Estimates, from a fitted model

Na4CdP2 is described by an ML-estimated high-frequency relative permittivity of 5.3. Ag1.791Li0.199Te is described by an ML-estimated high-frequency relative permittivity of 10.8.